Learned estimates of DFT results (not first-principles results).

Calculations on PdW deposited on a-Al₂O₃ with ML-r2SCAN meta-GGA (remark: a learned potential made the glass) yield a work per unit area to separate the interface without relaxation of 1.24 J m⁻².
With ML-r2SCAN meta-GGA, we obtain for crystalline Mo₃TiN₄ deposited on a-Al₂O₃ (remark: a learned potential made the glass) a work per unit area to separate the interface without relaxation of 1.44 J m⁻².
With ML-r2SCAN meta-GGA, we obtain for largely disordered PtY deposited on a-Al₂O₃ (remark: a learned potential made the glass) a work per unit area to separate the interface without relaxation of 3.61 J m⁻².
Calculations on crystalline OsW on amorphous Al2O3 with 4.5 O/nm² between them with ML-r2SCAN meta-GGA (remark: a learned potential made the glass) yield a work per unit area to separate the interface without relaxation of 1.97 J m⁻².
Calculations on Sn₃Al deposited on a-Al₂O₃ with ML-r2SCAN meta-GGA (remark: a learned potential made the glass) yield a work per unit area to separate the interface without relaxation of 0.78 J m⁻².
Calculations on crystalline VW deposited on a-HfO₂ with ML-r2SCAN meta-GGA (remark: a learned potential made the glass) yield a work per unit area to separate the interface without relaxation of 3.23 J m⁻².
Calculations on Co₃Lu deposited on a-HfO₂ with ML-r2SCAN meta-GGA (remark: a learned potential made the glass) yield a work per unit area to separate the interface without relaxation of 3.24 J m⁻².
Calculations on CoRe deposited on a-SiO₂ with ML-r2SCAN meta-GGA (remark: a learned potential made the glass) yield a work per unit area to separate the interface without relaxation of 1.08 J m⁻².
Calculations on crystalline Hf3Ta on amorphous HfO2 with 7 O/nm² between them with ML-r2SCAN meta-GGA (remark: a learned potential made the glass) yield a work per unit area to separate the interface without relaxation of 2.86 J m⁻².
Calculations on Re₃W deposited on a-Al₂O₃ with ML-r2SCAN meta-GGA (remark: a learned potential made the glass) yield a work per unit area to separate the interface without relaxation of 2.39 J m⁻².
With ML-r2SCAN meta-GGA, we obtain for AuOs deposited on a-ZrO₂ (remark: a learned potential made the glass) a work per unit area to separate the interface without relaxation of 0.65 J m⁻².
With ML-r2SCAN meta-GGA, we obtain for NiPd deposited on a-HfO₂ (remark: a learned potential made the glass) a work per unit area to separate the interface without relaxation of 1.56 J m⁻².
With ML-r2SCAN meta-GGA, we obtain for Ga₃W deposited on a-Al₂O₃ (remark: a learned potential made the glass) a work per unit area to separate the interface without relaxation of 0.64 J m⁻².
Calculations on largely disordered Sc₃Pt deposited on a-Al₂O₃ with ML-r2SCAN meta-GGA (remark: a learned potential made the glass) yield a work per unit area to separate the interface without relaxation of 4.30 J m⁻².
Calculations on Cr₃Mo deposited on a-HfO₂, with 7 interfacial O atoms per nm² with ML-r2SCAN meta-GGA (remark: a learned potential made the glass) yield a work per unit area to separate the interface without relaxation of 2.83 J m⁻².
With ML-r2SCAN meta-GGA, we obtain for Hf₃Ta deposited on a-Al₂O₃ (remark: a learned potential made the glass) a work per unit area to separate the interface without relaxation of 3.98 J m⁻².
Calculations on crystalline NbC deposited on a-ZrO₂ with ML-r2SCAN meta-GGA (remark: a learned potential made the glass) yield a work per unit area to separate the interface without relaxation of 1.79 J m⁻².
With ML-r2SCAN meta-GGA, we obtain for largely disordered AgPb on amorphous Al2O3 (remark: a learned potential made the glass) a work per unit area to separate the interface without relaxation of 0.35 J m⁻².
Calculations on crystalline Zr₃TiN₄ deposited on a-Al₂O₃ with ML-r2SCAN meta-GGA (remark: a learned potential made the glass) yield a work per unit area to separate the interface without relaxation of 1.63 J m⁻².
With ML-r2SCAN meta-GGA, we obtain for largely disordered CaOs deposited on a-Al₂O₃, with 7 interfacial O atoms per nm² (remark: a learned potential made the glass) a work per unit area to separate the interface without relaxation of 2.63 J m⁻².
Calculations on crystalline Hf₃NbC₄ deposited on a-Al₂O₃ with ML-r2SCAN meta-GGA (remark: a learned potential made the glass) yield a work per unit area to separate the interface without relaxation of 1.36 J m⁻².
With ML-r2SCAN meta-GGA, we obtain for SbW deposited on a-ZrO₂ (remark: a learned potential made the glass) a work per unit area to separate the interface without relaxation of 0.26 J m⁻².
With ML-r2SCAN meta-GGA, we obtain for V₃Ta deposited on a-ZrO₂ (remark: a learned potential made the glass) a work per unit area to separate the interface without relaxation of 3.94 J m⁻².
Calculations on Ag₃Sc deposited on a-HfO₂ with ML-r2SCAN meta-GGA (remark: a learned potential made the glass) yield a work per unit area to separate the interface without relaxation of 2.37 J m⁻².
With ML-r2SCAN meta-GGA, we obtain for crystalline Ni3Al on amorphous Al2O3 (remark: a learned potential made the glass) a work per unit area to separate the interface without relaxation of 1.51 J m⁻².
Calculations on PdNb deposited on a-HfO₂ with ML-r2SCAN meta-GGA (remark: a learned potential made the glass) yield a work per unit area to separate the interface without relaxation of 2.23 J m⁻².
With ML-r2SCAN meta-GGA, we obtain for crystalline V₃NbC₄ deposited on a-HfO₂ (remark: a learned potential made the glass) a work per unit area to separate the interface without relaxation of 1.29 J m⁻².
With ML-r2SCAN meta-GGA, we obtain for AgPb deposited on a-ZrO₂ (remark: a learned potential made the glass) a work per unit area to separate the interface without relaxation of 0.24 J m⁻².
With ML-r2SCAN meta-GGA, we obtain for crystalline HfZr deposited on a-Al₂O₃ (remark: a learned potential made the glass) a work per unit area to separate the interface without relaxation of 4.02 J m⁻².
With ML-r2SCAN meta-GGA, we obtain for crystalline V3MoN4 on amorphous ZrO2 (remark: a learned potential made the glass) a work per unit area to separate the interface without relaxation of 1.98 J m⁻².
With ML-r2SCAN meta-GGA, we obtain for Nb₃Sc deposited on a-ZrO₂ (remark: a learned potential made the glass) a work per unit area to separate the interface without relaxation of 4.14 J m⁻².
Calculations on ScW deposited on a-SiO₂ with ML-r2SCAN meta-GGA (remark: a learned potential made the glass) yield a work per unit area to separate the interface without relaxation of 3.22 J m⁻².